Estimated by a model fitted to DFT

Compound; Space group; System; Method; Remark; Result
α-SnO; -; Mg occupying one Sn site adjacent to Ga on the Sn sublattice; ML-estimated HSE06; shallow levels aren't counted; (+1/-1) level measured from the valence band maximum 0.14 eV
zinc-blende SiGe; F-43m; Sr atom occupying a Si site beside a S atom occupying a Ge site, an ordered alloy; ML-HSE06; shallow levels aren't counted; ε(+2/+1) − E_V 0.01 eV
low quartz (SiO2); -; Cu on Si's site next to Ga on Si's site; estimated HSE06; shallow levels aren't counted; -3/-4 ionization level above the VBM 5.78 eV
θ-Al2O3; -; Si on O's site next to Sr on Al's site; ML-estimated HSE06; shallow levels aren't counted; transition level above valence band (0/-1) 3.54 eV
monoclinic HfO2; -; complex of N occupying one O site and an extra Fe atom between lattice sites at nearest-neighbour separation; ML-predicted HSE06; shallow levels aren't counted; +1/0 charge-state transition energy above the VBM 3.14 eV
wurtzite AlN; -; Sc occupying one Al site in the first coordination shell of the Zr_Al substitutional defect; surrogate HSE06; shallow levels aren't counted; position of the 0/-1 level above the VBM 5.01 eV
fluorite CaF2; -; Y substituting for Ca and Ge substituting for Ca side by side; surrogate HSE06; shallow levels aren't counted; +3/+1 charge-state transition energy above the VBM 4.45 eV
4H-SiC; -; Se_Si-H_i complex; surrogate HSE06; shallow levels aren't counted; (+1/0) level measured from the valence band maximum 2.54 eV
zinc-blende InP; -; silicon in place of one indium atom beside gallium substituting for phosphorus; surrogate HSE06; shallow levels aren't counted; +2/+1 charge-state transition energy above the VBM 0.16 eV
zinc-blende CdTe; F-43m; nearest-neighbour pair of I at a site normally held by Te and the As_Te substitutional defect; estimated HSE06; shallow levels aren't counted; E(+2/0) − E_VBM 0 eV